Machine-learning estimates, not calculations

crystal, method, remark, result
Fm-3m Pt(111) on P4/mmm Ca3BN3(110), surrogate r2SCAN+rVV10, this method failed a lab check: work of separation, work per unit area to separate the interface into two free surfaces 2 J/m2
P-3m1 Ag2F(01-11) on P-6m2 TaN(10-10), surrogate r2SCAN+rVV10, -, work per unit area to separate the interface into two free surfaces 1.4 J/m2
Cmcm Zr3AlN(001) on P4/mmm FePt(001), surrogate r2SCAN+rVV10, -, work per unit area to separate the interface into two free surfaces 4.3 J/m2
CaTi2O4(010) (Cmcm)/Ba4Ta2O9(0001) (P6_3/m) interface, surrogate r2SCAN+rVV10, this method failed a lab check: work of separation, work per unit area to separate the interface into two free surfaces 0.8 J/m2
Ni3Sn4(001) (C2/m)/Ir3Ge7(100) (Im-3m) interface, surrogate r2SCAN+rVV10, -, work per unit area to separate the interface into two free surfaces 2 J/m2
Mn2Au(110) (I4/mmm)/AlInAs2(100) (P-4m2) [zincblende (110)] interface, surrogate r2SCAN+rVV10, this method failed a lab check: work of separation, work per unit area to separate the interface into two free surfaces 1.5 J/m2
Bi2Te3(0001) (R-3m)/BiI3(0001) (R-3) interface, surrogate r2SCAN+rVV10, -, work per unit area to separate the interface into two free surfaces 0.2 J/m2
P63/mmc TaS2(0001) on P63/mmc NbSe2(0001), surrogate r2SCAN+rVV10, -, work per unit area to separate the interface into two free surfaces 0.4 J/m2
Fd-3m LaRh2(111) on R-3m Cs2O(0001), surrogate r2SCAN+rVV10, this method failed a lab check: work of separation, work per unit area to separate the interface into two free surfaces 0.6 J/m2
Ru(0001) in contact with NiGe(111), surrogate r2SCAN+rVV10, "this method has passed no lab check, and failed one on pairs that react", reversible work per unit area to separate the interface into two free surfaces 3.9 J/m2
Fm-3m Cs2SnCl6(111) on P-3m1 CaMg2Bi2(0001), surrogate r2SCAN+rVV10, -, work per unit area to separate the interface into two free surfaces 0.5 J/m2
TiH2(101) (I4/mmm)/NbC(100) (Fm-3m) interface, surrogate r2SCAN+rVV10, -, work per unit area to separate the interface into two free surfaces 2 J/m2